# Approximate values from a learned model for known or invented materials

At the ML-r²SCAN level, a neutral silicon vacancy (VSi) in Sr₂Ti₂SiO₈ (C2/c) (Si-rich) shows a formation enthalpy of 12.38 eV.

At the ML-HSE06 level, a neutral S vacancy in AlGe2S (P-3m1) (S-rich) shows a formation enthalpy of 4.34 eV.